Estimated by a model fitted to DFT

Formula  Method  Work of separation [J/m²]
cubic Na<sub>2</sub>Se(110)/SiO<sub>2</sub>(001) (P4<sub>1</sub>2<sub>1</sub>2) interface  ML-r2SCAN+rVV10  1.66